crystal  symmetry  case  functional  remark  result
ZrGe<sub>2</sub> on CdZnTe<sub>2</sub>(001)  -  -  ML-DFT-r2SCAN  -  areal energy density of the interface 0.21 J/m²
Te-As-Se-S glass (22 at.% As, 15 at.% Se and 10 at.% S, balance Te)  -  -  ML-r2SCAN+rVV10  a learned potential made the glass  tensile modulus 17.7 GPa
Cs<sub>2</sub>Mo<sub>3</sub>Ni<sub>2</sub>O<sub>12</sub>  #198  -  ML-DFT-HSE06  -  estimated band gap E<sub>g</sub> 4.96 eV
Fe<sub>11</sub>LaW  #44  -  ML-DFT-r2SCAN  -  plasma frequency 2.52 eV
Cl<sub>9</sub>In<sub>4</sub>Na<sub>5</sub>  #139  -  ML-r2SCAN+rVV10  -  formation enthalpy -1.60 eV per atom
Na-W-O glass (cation ratio Na:W = 76:24)  -  -  ML-r2SCAN+rVV10  a learned potential made the glass  gravimetric density 4.25 g/cc
Ge<sub>3</sub>OY<sub>5</sub>  #193  neutral O vacancy defect, in the oxygen-rich limit  ML-r2SCAN+U  -  ΔE<sub>f</sub> 6.15 eV
RhSi on Ge(110)  -  -  ML-DFT-r2SCAN  -  areal energy density of the interface 1.06 J/m²
GaIrP<sub>2</sub>Si<sub>2</sub>Tc<sub>2</sub>Zn  #1  -  ML-DFT-r2SCAN  -  bulk modulus 187 GPa
Se-Te-Ga-Si glass (28 at.% Te, 17 at.% Ga and 13 at.% Si, balance Se)  -  -  ML-r2SCAN+D3  a learned potential made the glass  estimated E<sub>g</sub> excluding tail states 1.46 eV
junction between AlAs<sub>1−x</sub>P<sub>x</sub> (x = 0.5) and GaAs, coherently strained to (001)-oriented InP  -  -  ML-HSE06 + SOC  this method failed a lab check  VBM of the first layer relative to the second layer -0.67 eV
Te-As-Se glass (28 at.% As and 25 at.% Se, balance Te)  -  -  ML-r2SCAN+rVV10  a learned potential made the glass  gravimetric density 5.15 g/cc
B<sub>16</sub>Ga<sub>8</sub>O<sub>35</sub>  #1  -  ML-DFT-r2SCAN  -  shear modulus 71 GPa
AsBa<sub>2</sub>CdN  #11  -  ML-r2SCAN+rVV10  -  shear modulus 24.4 GPa
tetragonal Cu<sub>2</sub>CdGeSe<sub>4</sub>(001)/B1 MgO(100) heterojunction  -  -  ML-r2SCAN+rVV10 with HSE06 band edges  -  VBM of the film relative to the substrate 1.79 eV
CaBi2ZrS6  P-3m1  -  ML-DD-r2SCANH with spin-orbit coupling  -  estimated band gap E<sub>g</sub> 1.66 eV
Hf<sub>3</sub>Si<sub>2</sub> on CdTe(001)  -  -  ML-DFT-r2SCAN  -  areal energy density of the interface 0.59 J/m²
junction between Mg<sub>x</sub>Zn<sub>1−x</sub>O (x = 0.25) and Al<sub>x</sub>Ga<sub>1−x</sub>N (x = 0.4375), coherently strained to (10−10)-oriented In<sub>0.1875</sub>Al<sub>0.8125</sub>N  -  -  ML-HSE06 + SOC  this method failed a lab check  CBM of the second layer relative to the first layer 0.52 eV
C<sub>26</sub>Cu<sub>26</sub>Ge<sub>2</sub>N<sub>10</sub>S<sub>14</sub>  #2  -  ML-HSE06+D3  -  estimated band gap E<sub>g</sub> 1.26 eV
CdMgO<sub>2</sub>  #1  -  ML-DFT-r2SCAN  -  m<sub>e</sub>* 0.30 mₑ
Ni<sub>3</sub>Be–a-ZrO<sub>2</sub> interface  -  -  ML-DFT-r2SCAN  a learned potential made the glass  unrelaxed W<sub>ad</sub> 2.37 J/m²
ZrNi on BP(001)  -  -  ML-DFT-r2SCAN  -  areal energy density of the interface 0.38 J/m²
B<sub>4</sub>Hf<sub>2</sub>LaO<sub>12</sub>Tl  #148  -  ML-DFT-r2SCAN  -  estimated band gap E<sub>g</sub> 4.75 eV
S-Sb-Se glass (21 at.% Sb and 7 at.% Se, balance S)  -  -  an ML model of a learned potential  -  specific mass 3.32 g/cc